1. TlSr2IO6 in Pnnm: ML-r²SCAN electron effective mass 0.83 m_e